Neither calculated nor measured, every value below is a machine-learned model's estimate of what the named method would find. Some random noise has been added.

Question: For one Zr atom in an interstitial position in the first coordination shell of Zr at a site normally held by Al in rhombohedral LaAlO3, what is the binding energy (energy released when two neutral defects form a neutral pair) in ML-HSE06? Answer: 0.41 eV.
The ML-HSE06 value of the complex binding energy (sum of the two neutral formation energies minus that of the neutral pair) for substitutional O on the Se site immediately neighbouring B at an interstitial site in WSe2 (P63/mmc) is 1.39 eV.
The defect binding energy (pair and separate parts all uncharged, positive means bound) obtained with ML-HSE06 for the 1NN complex of interstitial Hf with one O atom in an interstitial position in 3C-SiC is about 2.6 eV.
Within the ML-HSE06 approximation, the binding energy (energy released when two neutral defects form a neutral pair) for the Te_O substitutional defect immediately neighbouring substitutional Cr on the Al site in θ-Al2O3 takes the value about 1.68 eV.
The defect-pair binding energy (all species neutral, positive for attraction) for substitutional Mg on the Sn site immediately neighbouring a vacancy on the Sn sublattice in rutile SnO2, according to ML-HSE06, is -0.5 eV.
For an extra Ni atom between lattice sites and one As atom in place of a host Y atom side by side in Y2O3, ML-HSE06 gives the binding energy (separated minus paired, all defects neutral) as 2.11 eV.
Entry for the first-neighbour pair formed by the Zr-on-Be substitution and the Ag_i defect in wurtzite BeO: ML-HSE06 binding energy (energy released when two neutral defects form a neutral pair) = 0.3 eV.
